Approximate values from a learned model for materials that may not exist

1. ordered MgMnAl0.5Ga1.5 in P42/nmc, tetragonal: ML-r2SCAN average volume per atom 16 Å^3/atom